A fitted model's guesses:

melt-quenched amorphous zirconium silicon magnesium oxide (Zr0.59Si0.32Mg0.09O1.91) | ML-r²SCAN with HSE06's shift (remark: a learned potential made the glass; this method failed a lab check) | estimated Tauc gap: 5.40 eV
amorphous W74Te26 oxide | ML-r²SCAN with HSE06's shift (remark: a learned potential made the glass; this method failed a lab check) | estimated Tauc gap: 3.79 eV
amorphous Y37Zr34Hf29 oxide | ML-r²SCAN with HSE06's shift (remark: a learned potential made the glass; this method failed a lab check) | estimated Tauc gap: 5.29 eV
melt-quenched amorphous MgPbON (30.4 at.% Mg, 24.9 at.% Pb, 23.7 at.% O and 21 at.% N) | ML-r²SCAN with HSE06's shift (remark: a learned potential made the glass; this method failed a lab check) | estimated Tauc gap: 2.30 eV
amorphous Al45B35Ta20 oxide | ML-r²SCAN with HSE06's shift (remark: a learned potential made the glass; this method failed a lab check) | estimated Tauc gap: 5.12 eV
melt-quenched amorphous Ag-S-Te-In (17 at.% S, 13 at.% Te and 10 at.% In, balance Ag) | ML-r²SCAN with HSE06's shift (remark: a learned potential made the glass; this method failed a lab check) | estimated Tauc gap: 1.16 eV
amorphous Te70Zn18P12 oxide | ML-r²SCAN with HSE06's shift (remark: a learned potential made the glass; this method failed a lab check) | estimated Tauc gap: 3.72 eV
amorphous Hf64Si18La18 oxynitride with 50% N | ML-r²SCAN with HSE06's shift (remark: a learned potential made the glass; this method failed a lab check) | estimated Tauc gap: 3.46 eV
melt-quenched amorphous Se-Si-Ge (11 at.% Si and 4 at.% Ge, balance Se) | ML-r²SCAN with HSE06's shift (remark: a learned potential made the glass; this method failed a lab check) | estimated Tauc gap: 1.63 eV
amorphous B59Al26Si15 oxide | ML-r²SCAN with HSE06's shift (remark: a learned potential made the glass; this method failed a lab check) | estimated Tauc gap: 7.28 eV
melt-quenched amorphous Se-Sb-Ga (34 at.% Sb and 27 at.% Ga, balance Se) | ML-r²SCAN with HSE06's shift (remark: a learned potential made the glass; this method failed a lab check) | estimated Tauc gap: 0.71 eV
melt-quenched amorphous SiTiON (18.5 at.% Si, 16.4 at.% Ti, 56 at.% O and 9.1 at.% N) | ML-r²SCAN with HSE06's shift (remark: a learned potential made the glass; this method failed a lab check) | estimated Tauc gap: 3.89 eV
amorphous P53Ti31Hf16 oxide | ML-r²SCAN with HSE06's shift (remark: a learned potential made the glass; this method failed a lab check) | estimated Tauc gap: 4.29 eV
melt-quenched amorphous aluminum silicon magnesium oxide (Al0.44Si0.37Mg0.19O1.59) | ML-r²SCAN with HSE06's shift (remark: a learned potential made the glass; this method failed a lab check) | estimated Tauc gap: 5.91 eV
melt-quenched amorphous Zr-Sn-Si-O (cation ratio Zr:Sn:Si = 52:27:21) | ML-r²SCAN with HSE06's shift (remark: a learned potential made the glass; this method failed a lab check) | estimated Tauc gap: 4.58 eV
melt-quenched amorphous Te-Se-Ge-Ga (16 at.% Se, 14 at.% Ge and 6 at.% Ga, balance Te) | ML-r²SCAN with HSE06's shift (remark: a learned potential made the glass; this method failed a lab check) | estimated Tauc gap: 0.70 eV
melt-quenched amorphous silicon strontium germanium oxide (Si0.57Sr0.25Ge0.18O1.75) | ML-r²SCAN with HSE06's shift (remark: a learned potential made the glass; this method failed a lab check) | estimated Tauc gap: 5.65 eV
melt-quenched amorphous LaTiON (42.4 at.% La, 1.3 at.% Ti, 36.6 at.% O and 19.7 at.% N) | ML-r²SCAN with HSE06's shift (remark: a learned potential made the glass; this method failed a lab check) | estimated Tauc gap: 2.81 eV
amorphous Sb25Ge37S38 | ML-r²SCAN with HSE06's shift (remark: a learned potential made the glass; this method failed a lab check) | estimated Tauc gap: 0.57 eV
amorphous Si53Li24Fe23 oxide | ML-r²SCAN with HSE06's shift (remark: a learned potential made the glass; this method failed a lab check) | estimated Tauc gap: 4.67 eV
melt-quenched amorphous Zr-doped TiO2 (24 cation % Zr) | ML-r²SCAN with HSE06's shift (remark: a learned potential made the glass; this method failed a lab check) | estimated Tauc gap: 4.08 eV
melt-quenched amorphous Ta-In-O (cation ratio Ta:In = 82:18) | ML-r²SCAN with HSE06's shift (remark: a learned potential made the glass; this method failed a lab check) | estimated Tauc gap: 4.61 eV
melt-quenched amorphous tantalum tungsten oxide (Ta0.74W0.26O2.63) | ML-r²SCAN with HSE06's shift (remark: a learned potential made the glass; this method failed a lab check) | estimated Tauc gap: 4.21 eV
amorphous S51Mg42Sr7 oxide | ML-r²SCAN with HSE06's shift (remark: a learned potential made the glass; this method failed a lab check) | estimated Tauc gap: 6.75 eV